{"formula": "BaH₁₂IrReY₂", "sg": "#160", "xc": "ML-r²SCAN", "m_h* [m_e]": 5.6}
{"formula": "Cu₃F₄H₈N₂P₄S₁₂", "sg": "#14", "xc": "ML-r2SCAN+rVV10", "m_h* [m_e]": 6.8}
{"formula": "CuGaO₃SSr₂", "sg": "#129", "xc": "ML-r2SCAN+rVV10", "m_h* [m_e]": 1.13}
{"formula": "C₁₆H₁₃Cl₃O", "sg": "#7", "xc": "ML-r2SCAN+rVV10", "m_h* [m_e]": 8.4}
{"formula": "Ag₃BeF₅", "sg": "#140", "xc": "ML-r²SCAN", "m_h* [m_e]": 4.7}
{"formula": "Br₄Cl₄Ga₂Ni", "sg": "#42", "xc": "ML-r2SCAN+U", "m_h* [m_e]": 4.8}
{"formula": "MgMn₂O₁₅PbV₅", "sg": "#1", "xc": "ML-r2SCAN+U", "m_h* [m_e]": 11.3}
{"formula": "BMnO₆Sb", "sg": "#60", "xc": "ML-r2SCAN+U", "m_h* [m_e]": 3.3}